Approximate values from a learned model for real and hypothetical materials (not simulated directly).

C14H12N6S2 (10-1) surface (space group P-1, No. 2), from the bulk band edges by ML-r2SCAN => ionization potential 5.52 eV
bismuth magnesium titanate (Bi2MgTiO6) (space group P4mm, No. 99), (112) surface, from the bulk band edges by ML-r2SCAN => ionization potential 6.01 eV
CuGaSeO (space group Cc), (010) surface, from the bulk band edges by ML-r2SCAN => ionization potential 5.10 eV
ordered Cs0.5Li0.5YS2 (150) surface (space group Cmcm, No. 63), from the bulk band edges by ML-HSE06 => ionization potential 5.45 eV
CoPtO3 (space group R-3), (21-31) surface, from the bulk band edges by ML-HSE06 => ionization potential 7.06 eV
Mg2Au4Si5O18 (311) surface (space group Cccm, No. 66), from the bulk band edges by ML-r2SCAN => ionization potential 7.68 eV
MgScAlS4 (011) surface (space group Imma, No. 74), from the bulk band edges by ML-HSE06 => ionization potential 5.71 eV
Ba2ZnBiN (100) surface (space group P21/m, No. 11), from the bulk band edges by ML-HSE06 => ionization potential 2.08 eV
CuIrF6 (01-12) surface (space group R-3, No. 148), from the bulk band edges by ML-HSE06 => ionization potential 8.70 eV
Cu2ZrTe2Se (001) surface (space group C2/m, No. 12), from the bulk band edges by ML-r2SCAN => ionization potential 4.69 eV
BAsO (space group Pnma), (100) surface, from the bulk band edges by ML-HSE06 => ionization potential 5.54 eV
FeOF (space group Pmmn), (011) surface, from the bulk band edges by ML-HSE06 => ionization potential 8.59 eV